orthorhombic As1 Bi1 Mg2 Sr2 Te1 (Pmm2, orthorhombic), neutral $\mathrm{v_{Te}}$ defect, Te-rich conditions by ML-r2SCAN+rVV10 -> ΔE$_f$ 4.38 eV